Learned estimates of DFT results for known or invented materials (not first-principles results)

At the ML-r²SCAN+rVV10 with HSE06 band edges level, R-3m B6P(10-11) on F-43m HoNiSb(110) (remark: 4f levels left out) shows a valence offset (film less substrate) of -1.51 eV. At the ML-r2SCAN level, Ir2In2Sc8SeS6 in R-3m shows a shear modulus of 48.3 GPa.